YAg3Te3 (space group R-3) / ML-r2SCAN meta-GGA / static k value: 18.0
Sc in Ir at 400 K / ML-r2SCAN meta-GGA / grain boundary segregation free energy: -0.69 eV
junction between GaAs1−xSbx (x = 0.5) and In0.125Al0.625Ga0.25As0.375Sb0.625 grown on AlAs0.875Sb0.125(001) / ML-HSE06 with spin–orbit coupling (remark: this method failed a lab check) / VBO (GaAs0.5Sb0.5 relative to In0.125Al0.625Ga0.25As0.375Sb0.625): 0.07 eV
ordered Hf0.5Zr0.5O2 (space group P21), neutral Hf vacancy (VHf), Hf-rich / ML-r2SCAN meta-GGA / formation energy E_f: 16.00 eV